Approximate values: calculated results with some random noise added.

With the approximate DFT (r2SCAN) functional, the top of the highest hop in which the guest moves for diffusion of the Mg_Nb-v_Nb complex in Nb works out to about 0.34 eV.
The approximate hybrid DFT (HSE06) number for the transition level above valence band (0/-1) of S on C's site next to interstitial F in 4H-SiC (P63mc) is about 3.09 eV.
The value we adopt for the approximate DFT (r2SCAN) upper bound on the migration barrier (in all three dimensions) of diffusion of the B_C-v_C complex in 4H-SiC (#186, singly negative) is about 4.4 eV.
Evaluating the upper bound on the migration barrier (in all three dimensions) for diffusion of the Zr_Ga-v_Ga complex in β-Ga2O3 (#12, doubly negative) (remark: r2SCAN's barrier changed by -0.36 eV from the smaller supercell to the larger, so it may not be converged in the cell's size) with approximate DFT (r2SCAN) gives 3.89 eV.
This section concerns interstitial N diffusion in θ-Al2O3 (#12, singly negative), whose upper bound on the migration barrier (in all three dimensions) in approximate DFT (r2SCAN) is about 2.81 eV.
The table lists the approximate hybrid DFT (HSE06) binding energy (positive if they attract) (between neutral defects) for the Al_Zn–N_O complex in InGaZnO4 (#10, modeled as an ordered alloy) as 1.7 eV.
Question: For a solid solution of rhenium in copper at a temperature of 650 K, what is the free energy of segregation to grain boundaries in approximate DFT (r2SCAN)? Answer: -0.12 eV.
For a system consisting of the Al6Ge5(11-20) [R-3c]/YOF(0001) [R-3m] heterojunction, the approximate r2SCAN+rVV10 with HSE06 band edges conduction offset (film less substrate) is -1.9 eV.
Estimated hole barrier from the lower sheet into the upper for HfS2/MoSSe bilayer (remark: this method failed a lab check: barrier for holes) (approximate r2SCAN+rVV10 with HSE06 band edges): 1.7 eV.
Entry for a Nb_Hf center in m-HfO2: approximate DFT (r2SCAN) transition level above valence band (0/-1) = about 3.8 eV.
For diffusion of the Nb_Ni-v_Ni complex in Ni, we find the approximate DFT (r2SCAN) top of the highest hop in which the guest moves to be 0.70 eV.
Using approximate r2SCAN+rVV10 with HSE06 band edges, we find that the valence offset (film less substrate) for the BaNiF6(11-20) [R-3m]/MgF2(100) [P4_2/mnm] heterojunction is about 0.4 eV.
The entry for LaRh3 in contact with AlGaAs2(001) (remark: this method failed its lab check) records the approximate r2SCAN with HSE06 band edges hole barrier as about 0.72 eV.
System: ZnPS3/WSe2 bilayer; functional: approximate r2SCAN+rVV10 with HSE06 band edges; electron barrier from the lower sheet into the upper: 0.20 eV.
The activation energy of diffusion for diffusion of the Zn_Au-v_Au complex in Au, according to approximate DFT (r2SCAN), is 0.81 eV.
